Approximate values: calculated results with some random noise added.

In approximate r²SCAN, the upper limit of the migration energy for three-dimensional diffusion associated with B migration by the interstitial mechanism in Ru (P63/mmc, hcp) is 1.52 eV.
Turning to Tl incorporated on Ge or Si sites at the boundary between the Si₀.₅Ge₀.₅ layer and the underlying Si(111) (1.95×10¹⁴ per cm²) (remark: the alloy is an ordered stand-in), the approximate HSE06 dopant energy difference (Si₀.₅Ge₀.₅ interior minus Si interior) amounts to -0.21 eV.
Going by approximate HSE06, the binding energy of the complex (neutral defects, positive means attraction) for a complex of a H interstitial and substitutional S on the As site in cubic gallium arsenide should be about 1.71 eV.
Checked the approximate r²SCAN segregation energy at the most favorable site for a solid solution of silicon in platinum at a temperature of 450 K and got about -0.95 eV.
Approximate r²SCAN | a complex of substitutional Mg on the In site and substitutional Ge on the In site in cubic indium oxide | binding energy of the complex (Ge_In⁺ + Mg_In⁰ -> (Ge_In–Mg_In)⁺, positive means attraction) | about 0.34 eV
